Surrogate-model predictions

crystal & symmetry & case & method & remark & result \\
\hline
3C-SiC & - & Mg_Si-Cu_i complex & ML-predicted HSE06 & - & binding energy associated with Mg_Si(-1) + Cu_i(+1) → Mg_Si–Cu_i(0) 1.36 eV \\
HfO2 & P21/c & vacancy-mediated carbon diffusion, monoclinic, on O's site, paired with a vacancy of O, charge -2 & estimated r2SCAN & - & migration barrier 3.12 eV \\
θ-Al2O3 & - & Mn on Al's site next to Sb on Al's site & surrogate HSE06 & shallow levels aren't counted & 0/-1 charge-state transition energy above the VBM 4.32 eV \\